Q: What does ML-r2SCAN meta-GGA give for Ga5InN6 in P3m1?
A: The estimated lowest direct bandgap is 1.43 eV.

Task: estimate the ML-HSE06 hybrid DFT result for HRb2SbZn in P21/m.
Answer: estimated lowest direct bandgap 2.30 eV

Q: What does ML-HSE06 hybrid DFT give for BiS6ScSn in P-31c?
A: The estimated lowest direct bandgap is 1.19 eV.

Task: estimate the ML-r²SCAN+U result for BaCo2O6Sn in P-1.
Answer: estimated lowest direct bandgap 2.41 eV